Formula, Symmetry, Functional, Plasma frequency [eV]
Ba2ScHfS6, Fm-3m, ML-r²SCAN+rVV10, 2.32